ML estimates (not calculations)

ML-r²SCAN predicts that Ti5Zr2Ir (#42) has a Drude plasma energy ħΩ_p of 2.76 eV.

ML-HSE06 predicts that Ag4ZnPb2S7 (#9) has a formation energy per atom of -0.26 eV atom⁻¹.

ML-r2SCAN+rVV10 gives an YB6(110)/CuGaS2(110) junction (remark: this method failed a lab check) a work of separation (WoS) of 1.51 J/m^2.

ML-r2SCAN+rVV10 predicts that the interface between NiAl(110) and WB(112) (remark: this method failed a lab check) has an interfacial cleavage energy of 3.47 J/m^2.

ML-r²SCAN predicts that Ba2Ca14LuMn7Se24 (Pnma) has a B0 of 48.5 GPa.

ML-r²SCAN predicts that crystalline ScNb deposited on a-HfO2 (remark: a learned potential made the glass) has an unrelaxed W_sep of 4.08 J/m^2.

ML-r²SCAN predicts that dilute-limit Al incorporation in face-centered cubic elemental rhodium has a solution energy relative to the elemental solute of -2.01 eV.

ML-r²SCAN predicts that Ba12Zn3FeAu2 (R-3m) has an estimated bandgap of 0.00 eV.

ML-r2SCAN+rVV10 with HSE06 band edges predicts that a K_As center in Cs2KTlAs2 (#72) (growth conditions most conducive to defect formation) (remark: further charges may be stable) has a defect formation energy E^f for a mid-gap Fermi level of 1.43 eV.

ML-r²SCAN predicts that C14H14Cl2N4O4 (P21/c) has an average lattice thermal conductivity κL at 300 K without isotope scattering (Boltzmann transport equation, r2SCAN) of 1.50 W/(m K).

ML-r²SCAN gives crystalline TlHfN2 deposited on a-HfO2 (remark: a learned potential made the glass; this method failed a lab check) an effective gate work function φm,eff of 4.17 eV.

ML-r2SCAN+rVV10 gives La20As13 (#147) a formation energy per atom of -1.40 eV atom⁻¹.

ML-r2SCAN+rVV10 predicts that Rb2Y2S3(0001) (#166) has a workfunction of 2.95 eV.

ML-r²SCAN predicts that a neutral O vacancy in BiPO4 (I41/a) (O-rich) has a formation energy of 4.49 eV.

ML-HSE06+SOC gives the interface of Ge with ZnS0.3125Se0.6875 on Ge(001) (remark: this method failed a lab check) a conduction band step from Ge to ZnS0.3125Se0.6875 of 0.06 eV.

ML-r2SCAN+rVV10 gives Ga6Si4P3Se6S7 (Pmm2) an estimated bandgap of 0.57 eV.

ML-r2SCAN+rVV10 predicts that amorphous GeAsTe (atomic ratio Ge:As:Te = 16:17:67) (remark: a learned potential made the glass) has a per-atom formation energy of 0.09 eV atom⁻¹.

ML-r²SCAN predicts that amorphous Al–Si–O (34.4 at.% Al, 4.7 at.% Si and 60.9 at.% O) (remark: a learned potential made the glass) has an estimated bandgap with tail states of 4.21 eV.

ML-r²SCAN gives crystalline SnC deposited on a-Al2O3, interfacial oxygen 2 nm⁻² (remark: a learned potential made the glass) an unrelaxed W_sep of 2.10 J/m^2.

ML-r²SCAN predicts that Sr2FeCu5MoSO8 (#160) has a shear elastic modulus of 27.5 GPa.

ML-r²SCAN gives Sr3V2Ga12Au12 (P42/nmc) a Drude plasma energy ħΩ_p of 3.30 eV.

ML-HSE06, on the structure from r2SCAN+rVV10 predicts that Ba2Ra3Se2O3 (R3) has an ε∞ (HSE06) of 4.26.

ML-r²SCAN gives FeCuPd2As8 (#10) a shear elastic modulus of 63 GPa.

ML-r²SCAN predicts that MgHfAu2 (#143) has a shear elastic modulus of 39.4 GPa.

ML-r2SCAN+rVV10 gives AlCo3Te24Pt8 (#166) a shear elastic modulus of 28.7 GPa.

ML-r2SCAN+U gives Co3Ni5O8 (#122) (remark: without LO-TO splitting) a highest optical phonon frequency at Γ of 559 cm-1.

ML-HSE06 gives RbKCd3O4(0 1 0) (#8) (from the bulk band edges) an IP of 5.14 eV.

ML-r2SCAN with HSE06's shift predicts that amorphous AlSeS (atomic ratio Al:Se:S = 45:21:34) (remark: a learned potential made the glass; this method failed a lab check) has an estimated Tauc band gap of 2.97 eV.

ML-r²SCAN gives KLaTe2 (R-3m) (remark: without LO-TO splitting) a highest optical phonon frequency at Γ of 144 cm-1.

ML-r²SCAN gives Ba3CuPd3 (Imm2) a Drude plasma energy ħΩ_p of 2.52 eV.

ML-r2SCAN+rVV10 gives an Au(111)/Mg2PN3(100) junction (remark: this method failed a lab check) a work of separation (WoS) of 1.12 J/m^2.

ML-HSE06 on a learned potential's paths gives Fe vacancy diffusion in Fe2Ge2B2As2O15 (#2) (ion charge: 3, path: the easiest) an E_mig of 2.10 eV.